Provenance: each value below was estimated by a machine-learned model emulating the named method, and none was calculated or measured. Some random noise has been added.

Note that the ML-predicted r2SCAN+rVV10 separation energy per unit area (after relaxation, impurity kept on the side that minimizes the energy) for the Fe (110)/SrF2 (111) interface after the addition of 4.6e14 atoms/cm² of B (remark: this method failed a lab check: a work of adhesion's change between two substrates) is about 0.6 J m-2.
The ML-predicted DFT (r2SCAN) data give the segregation energy per atom (most stable interface position minus a position inside the semiconductor) for interstitial F at the YNi/Si (001) interface (remark: an idealized interface) as -2.6 eV.
In ML-predicted DFT (r2SCAN), the work of adhesion (energy per area to part the interface into relaxed surfaces, leaving the impurity where the energy is lower) associated with Nb (110)/TiN (110) with F at a coverage of 0.55 ML between film and substrate (remark: not checked against measurements) is about 1.5 J m-2.
The predicted work of separation for Sn (100) bonded to HfSi (210) with F impurities at 1.1e15 cm⁻² in between (remark: not checked against measurements), using ML-predicted DFT (r2SCAN), is 0.2 J m-2.
If you need the binding energy (positive if they attract) (between neutral defects) for the gold-hydrogen pair (Au_i–H_Si) in zincblende Si0.5Ge0.5 (an ordered alloy), ML-predicted hybrid DFT (HSE06) gives 3.03 eV.
Result for Al on the Ge sublattice located at the Ge (111)/Tl boundary (remark: an idealized interface), ML-predicted DFT (r2SCAN) level, segregation energy (final minus initial energy as the dopant leaves the semiconductor interior for the best interface site): -0.27 eV.
This section concerns Hf-terminated HfB2 (0001) coated with CoAl (110), with 7.1 H atoms per square nanometre at the boundary (remark: this method has passed no lab check, and failed one on pairs that react), whose relaxed separation energy per unit area in ML-predicted r2SCAN+rVV10 is 3.1 J m-2.
With exchange and correlation described by ML-predicted hybrid DFT (HSE06), the binding energy (neutral pair from neutral constituents, > 0 is attractive) for the (Hf_Zn–Zrᵢ) defect complex in cubic ZnSe is 0.8 eV.
Within the ML-predicted hybrid DFT (HSE06) approximation, the complex binding energy for neutral pair from neutral constituents (positive = bound) for Pd at an interstitial site adjacent to vanadium at an interstitial site in elemental silicon (Si) takes the value 1.1 eV.
Applied to the TiAl (101)/baddeleyite-structured HfO2 (-111) interface after the addition of N at 0.90 monolayer coverage (remark: this method failed a lab check: a work of adhesion's change between two substrates), ML-predicted r2SCAN+rVV10 gives the impurity-modified work of separation as 1.8 J m-2.
Checked the ML-predicted DFT (r2SCAN) work of adhesion (energy per area to part the interface into relaxed surfaces, leaving the impurity where the energy is lower) for La (111) in contact with CaF2 (110) across an interface containing 1.50 ML of Ti (remark: not checked against measurements) and got 1.06 J m-2.
Property: binding energy (positive if they attract) (between neutral defects); system: a vanadium substitutional on Si next to interstitial Ag in zinc-blende SiGe (ordered alloy); ML-predicted hybrid DFT (HSE06) value: 2.3 eV.
The predicted binding energy Eb (neutral pair from neutral constituents, > 0 is attractive) for the C–Y complex (C_{Ge}–Y_{Ge}) in rutile germanium oxide, using ML-predicted hybrid DFT (HSE06), is 1.3 eV.
